CdZnTe<sub>2</sub>(100) [zincblende (110)]/InGaAs<sub>2</sub>(001) [zincblende (100)] | ML-r2SCAN+rVV10 with HSE06 band edges | valence-band offset (CdZnTe<sub>2</sub> minus InGaAs<sub>2</sub>): -0.35 eV